1. B2AuScTe5 [Cmc21]: ML-r²SCAN+rVV10 effective mass of a hole (m*h) 0.53 m_e
2. C3H13Cl2N3OY [#2]: ML-r²SCAN+rVV10 effective mass of a hole (m*h) 8.7 m_e
3. Al2BeGeN4 [#121]: ML-r²SCAN effective mass of a hole (m*h) 1.19 m_e
4. aluminium triiodide (AlI3) [#14]: ML-r²SCAN+rVV10 effective mass of a hole (m*h) 3.09 m_e
5. MgTiF6 [R-3]: ML-r²SCAN+U effective mass of a hole (m*h) 9.0 m_e
6. AsMgPSn [#33]: ML-r²SCAN effective mass of a hole (m*h) 0.55 m_e
7. F7Mn2Mo [#4]: ML-r²SCAN+U effective mass of a hole (m*h) 16.1 m_e
8. Ca3O7Ti2 [#63]: ML-r²SCAN effective mass of a hole (m*h) 3.14 m_e
9. Ba6Ce2Cu4HfTe14 [#2]: ML-r²SCAN+rVV10 effective mass of a hole (m*h) 1.70 m_e
10. barium metaniobate (BaNb2O6) [#60]: ML-r²SCAN effective mass of a hole (m*h) 4.0 m_e
11. Ba4O7V2 [#14]: ML-r²SCAN effective mass of a hole (m*h) 14.8 m_e
12. O6PbSr2U [#14]: ML-r²SCAN+U effective mass of a hole (m*h) 1.42 m_e
13. Rb3NiS3 [C2/m]: ML-r²SCAN+rVV10 effective mass of a hole (m*h) 5.0 m_e
14. CaSbO3 [P21/c]: an ML model of a calculation of effective masses (r²SCAN on HSE06's structure, without spin-orbit coupling) avg. mh* 1.22 m_e
15. CaKO6P2Rb [#12]: ML-r²SCAN effective mass of a hole (m*h) 2.40 m_e
16. O6PrSbSr2 [#14]: ML-r²SCAN effective mass of a hole (m*h) 4.9 m_e